Within ML-r2SCAN+rVV10, the (001) facet of LaSc3Ag4Te8 (Cc, no. 9) (from the bulk band edges) is found to have an electron affinity χ of 4.26 eV.
The (122) facet of BaLi2SnSe4 (Ama2, no. 40) (from the bulk band edges) was studied in ML-r2SCAN+rVV10, where its electron affinity χ equals 3.08 eV.